Rough figures, taken from calculations and perturbed at random

formula	symmetry	system	functional	result
diamond cubic Si	Fd-3m	C on Si's site next to interstitial Co	approximate hybrid DFT (HSE06)	binding energy for Fermi energy at mid-gap (isolated defects minus complex) -0.39 eV
cubic yttrium sesquioxide	-	nitrogen-for-oxygen substitution complexed with a hafnium-for-yttrium substitution	approximate hybrid DFT (HSE06)	binding energy for (Hf_Y-N_O)⁺³ from Hf_Y⁺¹ + N_O⁺² (isolated defects minus complex) -0.38 eV
cubic diindium trioxide	-	hydrogen interstitial complexed with a tin-for-indium substitution	approximate hybrid DFT (HSE06)	binding energy for Fermi level at the host's own trapped hole's level (isolated defects minus complex) -0.23 eV
β-gallium sesquioxide	-	zinc-for-gallium substitution complexed with an aluminum-for-gallium substitution	approximate hybrid DFT (HSE06)	binding energy for (Al_Ga-Zn_Ga)⁰ from Al_Ga⁰ + Zn_Ga⁰ (isolated defects minus complex) -0.16 eV